Estimated by a model fitted to DFT

rhombohedral NaLuS2(0001)/orthorhombic SrZnO2(001) was studied in estimated r2SCAN+rVV10, where its work of separation equals 0.62 J/m².